Surrogate-model predictions

surrogate r2SCAN+rVV10 predicts that dihafnium sulfide (0001) on aluminum (110) has an ideal work of separation (W_sep) of 3.32 J m⁻².
surrogate r2SCAN+rVV10 gives LaPd3 (111) on thorium monoselenide (100) an ideal work of separation (W_sep) of 1.74 J m⁻².
surrogate r2SCAN+rVV10 predicts that titanium nitride (100) on sodium sulfide (110) (remark: this method failed a lab check: work of separation) has an ideal work of separation (W_sep) of 0.49 J m⁻².
surrogate r2SCAN+rVV10 predicts that titanium aluminum carbide 312 (0001) on LaRu2 (100) has an ideal work of separation (W_sep) of 3.92 J m⁻².